Machine-learning estimates, not calculations

P4/nmm PaAs2(001) on Pm-3m ZrRh3(111) | ML-predicted r2SCAN+rVV10 | work of separation: 3.2 J/m2
cubic Ge(110) with a cubic PtSn₂(111) overlayer | ML-predicted r2SCAN+rVV10 (remark: this method failed a lab check: work of separation) | work of separation: 1.3 J/m2
trigonal AlPO₄(0001) with a tetragonal TlInTe₂(100) overlayer | ML-predicted r2SCAN+rVV10 | work of separation: 0.4 J/m2
I41/amd WB(001) on Pnma Co2Si(100) | ML-predicted r2SCAN+rVV10 | work of separation: 5.1 J/m2
I4/mmm Ca4As2O(001) on R-3 CrBr3(0001) | ML-predicted r2SCAN+rVV10 | work of separation: 0.4 J/m2
Os(0001)/VB(101) | ML-predicted r2SCAN+rVV10 (remark: this method has passed no lab check, and failed one on pairs that react) | work of separation: 4.7 J/m2
Fm-3m ZrC(100) on Pm-3m KMgH3(110) | ML-predicted r2SCAN+rVV10 (remark: this method failed a lab check: work of separation) | work of separation: 1.3 J/m2
tetragonal MoSi₂(001) with a hexagonal PtSb(101̄0) overlayer | ML-predicted r2SCAN+rVV10 | work of separation: 2 J/m2
Al(111)/LaInO₃(100) | ML-predicted r2SCAN+rVV10 (remark: this method failed a lab check: a work of adhesion's change between two substrates) | work of separation: 1.6 J/m2
Cmcm SrSn(010) on P42/mnm SnO2(100) | ML-predicted r2SCAN+rVV10 (remark: this method failed a lab check: work of separation) | work of separation: 1.4 J/m2
tetragonal NbIr(101) with a cubic TmIn₃(111) overlayer | ML-predicted r2SCAN+rVV10 | work of separation: 3 J/m2
P6422 TaSi2(0001) on P-4m2 InGaP2(100) [zincblende (110)] | ML-predicted r2SCAN+rVV10 (remark: this method failed a lab check: work of separation) | work of separation: 1.6 J/m2